compound; symmetry; case; method; remark; acceptor ionization energy (0/-1) [eV]
monoclinic Zn₃TeSe₂; Cc; point defect Ir_Zn; ML-HSE06; further charges may be stable; 1.53
Sr2Mg4V3N9; Pna21; Mg on V's site; ML-r²SCAN with HSE06 band edges; further charges may be stable; 1.40
Fe2PtSe9; P21; Pt on Fe's site; ML-HSE06; further charges may be stable; 0.78
triclinic AlRb₃As₂; P1̄; point defect Ge_As; ML-r²SCAN+rVV10 with HSE06 band edges; further charges may be stable; 0.70
rhombohedral SnZnF₆; R3̄; point defect Al_Sn; ML-r²SCAN with HSE06 band edges; further charges may be stable; 2.60
monoclinic BiTeO₄; C2; point defect V_Bi; ML-r²SCAN with HSE06 band edges; further charges may be stable; 1.36
orthorhombic ZrO₂; Pbcn; point defect Ti_Zr; ML-HSE06; further charges may be stable; 4.12
monoclinic Mg₃Te₂Se; Cc; point defect I_Te; ML-r²SCAN+rVV10 with HSE06 band edges; further charges may be stable; 3.25